1. crystalline Pt3Mn in contact with a-HfO2, with 4.5 O/nm² at the interface: ML-r²SCAN (remark: a learned potential made the glass; this method failed a lab check) effective work function of the metal on the dielectric 5.81 eV
2. crystalline W3Zr in contact with a-ZrO2: ML-r²SCAN (remark: a learned potential made the glass; this method failed a lab check) effective work function of the metal on the dielectric 3.76 eV